monoclinic AlSe3 in Pc, No. 7 by ML-DD-RSH-CAM with spin-orbit coupling → predicted energy band gap 2.27 eV
monoclinic As2O6Zn2 in C2/m, No. 12 by ML-HSE06+D3 → predicted energy band gap 3.92 eV